In place of calculations or measurements, all entries below give a machine-learned model's estimate of what the named method would yield. Some random noise has been added.

For the binding energy Eb for neutral defects (positive = bound) of the niobium interstitial paired with the niobium interstitial in ferroelectric orthorhombic HfO₂, estimated HSE yields 0.9 eV.
According to estimated HSE, the binding energy (positive if they attract) (between neutral defects) for the (Nb_i + Ti_i) complex in cubic C (Fd-3m) equals 5.6 eV.
For substitutional Hf on the Zn site next to a Mn interstitial defect (Hf_Zn–Mn_i) in ZnSe, the binding energy (positive if they attract) (between neutral defects) expected from estimated HSE is about 1.1 eV.
With exchange and correlation described by estimated HSE, the pair binding energy (neutral pair from neutral constituents, energy released on pairing) for a complex of S-site Br and S-site C in 2H-MoS₂ (P6₃/mmc) is 1.1 eV.
